Every entry in this file is a machine-learned estimate of what the listed functional would return, not a calculated or measured result. Some random noise has been added.

Property: binding energy of the complex (neutral defects, isolated defects minus complex); system: Fe on Zr's site next to interstitial H in monoclinic ZrO2 (P21/c); ML-estimated DFT-HSE06 value: about 4.8 eV.
Result for an interface holding chromium at a dose of 8.3e14 cm^-2 between RuAl(110) and bixbyite-type In2O3(110) (remark: not checked against measurements), ML-estimated DFT-r2SCAN level, interfacial work of separation (both surfaces relaxed, impurity retained by the one that binds it more strongly): 2.8 J m-2.
[ML-estimated DFT-HSE06] The E_bind (neutral defects, energy released on pairing) for the Ru–La complex (Ru_Sn–La_Sn) in rutile SnO2 (P4_2/mnm) is about 1.05 eV.
Evaluating the binding energy (positive if they attract) (between neutral defects) for the Ga vacancy adjacent to a Sc interstitial in wurtzite gallium mononitride with ML-estimated DFT-HSE06 gives about 9.7 eV.
Using ML-estimated DFT-r2SCAN, we find that the bulk-to-interface transfer energy (dopant energy at the best interface site minus that in the semiconductor) for an extra molybdenum atom between lattice sites in the interfacial region of WGe2 (MoSi2 type)/Si(110) (remark: an idealized interface) is -2.01 eV.
For the binding energy (positive if they attract) (between neutral defects) of a pair made of a vanadium interstitial and an As-on-Sn substitution in α-SnO, ML-estimated DFT-HSE06 yields 2.4 eV.
Evaluating the relaxed work of separation for the Cu(111)/Al-ended Nb2AlC(0001) junction incorporating chlorine impurities at 8.0e14 cm⁻² (remark: this method has passed no lab check, and failed one on pairs that react) with ML-estimated r2SCAN+rVV10 gives 0.5 J m-2.
